Learned estimates of DFT results

| formula | space group | system | method | remark | ε(0/+1) − Ev [eV] |
|---|---|---|---|---|---|
| NaCaSiO3(OH) | P21 | F on O's site | ML-DD-RSH-CAM | further charges may be stable | 6.87 |